A fitted model's guesses for possibly hypothetical materials (not simulated directly):

compound & space group & case & functional & remark & result \\
\hline
interface between MgIn and H-terminated diamond(110) & - & - & ML-DFT (r2SCAN) & - & interfacial energy γ -0.39 J m-2 \\
Cu3AsS4 & Pmn21 & neutral S vacancy, S-rich & ML-DFT (r2SCAN) & - & formation energy 0.91 eV \\
Ba₂FeWO₆ & R-3m & neutral vacant O site, O-rich & ML-r²SCAN+U & - & formation energy 5.38 eV \\
Rb₂LuIrO₆ & Fm-3m & - & ML-hybrid DFT (HSE06) & - & estimated E_gap 0.03 eV \\
VNi3 on InAlAs2(110) & - & - & ML-r²SCAN with HSE06 band edges & this method failed a lab check & Schottky barrier Φn 0.46 eV \\
C₇H₉BO₃ (20-1) surface & P2₁/c & - & ML-DFT (r2SCAN) & - & ionization potential 5.65 eV \\
NbHf₃N₄ (110) surface & Cmmm & - & ML-DFT (r2SCAN) & - & surface energy γ 2.57 J m-2 \\
MgVO₃ & Cmcm & - & ML-r²SCAN+U & - & average linear thermal expansion coefficient at room temperature 1.2 10⁻⁶/K \\
InAlF4 & C2/m & (10-1) surface, from the bulk band edges & ML-DFT (r2SCAN) & - & ionization potential 5.80 eV \\
Ag₂SnTe₂S & Cmc2₁ & H interstitial defect, in the growth that favours it most & ML-r²SCAN+rVV10 with HSE06 band edges & further charges may be stable & formation energy for EF in the middle of the band gap 1.26 eV \\
Tl(0001) on Ta2O5(110) (B-type pentoxide structure) & - & - & ML-r²SCAN+rVV10 with HSE06 band edges & - & Schottky barrier Φn 1.62 eV \\
SrLaZnCu₅ & P-6m2 & - & ML-DFT (r2SCAN) & - & estimated E_gap 0.00 eV \\